Surrogate-model predictions

1. B2 LiTl(111) on top of L12 trinickel silicide (100): ML-predicted r²SCAN+rVV10 interfacial work of separation 2.7 J m⁻²
2. orthorhombic FeAl3Si2(001) on top of body-centered cubic vanadium(100): ML-predicted r²SCAN+rVV10 interfacial work of separation 4.4 J m⁻²
3. tetragonal dihafnium silicide (211) on top of body-centered cubic niobium(110): ML-predicted r²SCAN+rVV10 interfacial work of separation 4.4 J m⁻²
4. WC-type zirconium monotelluride (10-10) on top of rhombohedral LaSb5O12(10-14): ML-predicted r²SCAN+rVV10 (remark: this method failed a lab check: work of separation) interfacial work of separation 0.3 J m⁻²
5. body-centered cubic sodium(110) on top of tetragonal molybdenum disilicide (101): ML-predicted r²SCAN+rVV10 interfacial work of separation 1.5 J m⁻²
6. Pm-3m YZn(111) on Pa-3 PdAs2(111): ML-predicted r²SCAN+rVV10 interfacial work of separation 3.7 J m⁻²
7. cubic ScPd3(110) on top of hexagonal niobium disilicide (10-10): ML-predicted r²SCAN+rVV10 interfacial work of separation 4.7 J m⁻²
8. rhombohedral gallium oxide (01-12) on top of cubic copper niobium sulfide (110): ML-predicted r²SCAN+rVV10 interfacial work of separation 0.7 J m⁻²